Estimated by a model fitted to DFT

Im-3m W(110) on I4/mmm NbGa3(101) by ML-r2SCAN+rVV10 => work of separation 4.06 J/m²
Pm-3m RbCaF3(100) on Pa-3 MgSe2(110) by ML-r2SCAN+rVV10 => work of separation 0.73 J/m²
Fm3̄m Pt (110) on an I4₁md NbP (101) substrate by ML-r2SCAN+rVV10 => work of separation 4.3 J/m²
P21/c SrNb2O6(101) on I-42d CuInSe2(101) by ML-r2SCAN+rVV10 => work of separation 0.71 J/m²
Pnma TiSi (001) on a Cmcm Fe₃Al₂Si₄ (010) substrate by ML-r2SCAN+rVV10 => work of separation 2.59 J/m²
Fm3̄m MnS (100) on a R3̄m BaTiF₆ (101̄0) substrate by ML-r2SCAN+rVV10 => work of separation 0.6 J/m²
P63/mmc Nd(0001) on F-43m AlP(111)A by ML-r2SCAN+rVV10 (remark: this method failed a lab check: work of separation) => work of separation 2.38 J/m²
P6₃/mmc Nb₂GaC (0001) on a Pm3̄m PrHg (100) substrate by ML-r2SCAN+rVV10 => work of separation 3.06 J/m²
R3̄m NaScO₂ (0001) on a P2₁ Te₂O₅ (001) substrate by ML-r2SCAN+rVV10 => work of separation 0.83 J/m²
Fm3̄m LaSe (100) on a R3̄m KErTe₂ (112̄0) substrate by ML-r2SCAN+rVV10 (remark: this method failed a lab check: work of separation) => work of separation 0.74 J/m²
R-3m Bi3Se4(0001) on P63/mmc Re(0001) by ML-r2SCAN+rVV10 => work of separation 2.35 J/m²
P6₃/mmc Er (0001) on a Pnma Ca₂Sn (001) substrate by ML-r2SCAN+rVV10 (remark: this method failed a lab check: work of separation) => work of separation 1.47 J/m²
Ni (001)/W₂C (101) (ζ-Fe2N structure) interface by ML-r2SCAN+rVV10 (remark: this method has passed no lab check, and failed one on pairs that react) => work of separation 4.52 J/m²
Mg (0001)/ZrO₂ (100) (polar orthorhombic hafnia structure) interface by ML-r2SCAN+rVV10 (remark: this method failed a lab check: a work of adhesion's change between two substrates) => work of separation 1 J/m²
P4/mmm FePt (001) on a P6₃/mcm Ti₅Si₃ (101̄0) substrate by ML-r2SCAN+rVV10 => work of separation 4.72 J/m²
Pm3̄m YAg (100) on a Pca2₁ ZrO₂ (100) substrate by ML-r2SCAN+rVV10 (remark: this method failed a lab check: work of separation) => work of separation 2.99 J/m²
I4/m Zr5Te4(110) on C2/m Hf2Te(001) by ML-r2SCAN+rVV10 => work of separation 1.52 J/m²
CuPd (110)/Si-terminated CoSi (111) (FeSi structure) interface by ML-r2SCAN+rVV10 (remark: this method has passed no lab check, and failed one on pairs that react) => work of separation 3.55 J/m²
Fd3̄m PrPt₂ (100) on a Fm3̄m Al (110) substrate by ML-r2SCAN+rVV10 => work of separation 3.41 J/m²
I4/mcm Cr5B3(001) on F-43m GaP(100) by ML-r2SCAN+rVV10 (remark: this method failed a lab check: work of separation) => work of separation 4.03 J/m²
Pm3̄m LiTl (111) on a P6₃/mmc Sr (101̄1) substrate by ML-r2SCAN+rVV10 => work of separation 1.45 J/m²
Fm3̄m DyH₂ (111) on a Fm3̄m Ar (111) substrate by ML-r2SCAN+rVV10 (remark: this method failed a lab check: work of separation) => work of separation 0.2 J/m²
Pm3̄m ScF₃ (110) on a P4mm PbTiO₃ (210) substrate by ML-r2SCAN+rVV10 => work of separation 0.93 J/m²
Pm3̄m TiRe (111) on a Fddd TiSi₂ (010) substrate by ML-r2SCAN+rVV10 => work of separation 5.13 J/m²